SrYCu (space group Cmcm)
functional: ML-DFT (r2SCAN)
ρλ along the most favorable axis: 15.8 ×10⁻¹⁶ Ω m²

Lu₃Te₂F₅ (space group Pnma)
functional: ML-DFT (r2SCAN)
maximum phonon gap: 26 cm-1

MgTiIr₂ (space group Fm3̄m)
functional: ML-DFT (r2SCAN)
mean-field transition temperature TMF: 56 K

Mg2Rh2Si3 (space group C2/m)
functional: ML-DFT (r2SCAN)
Im ε_inter at ħω = 5 eV: 9.4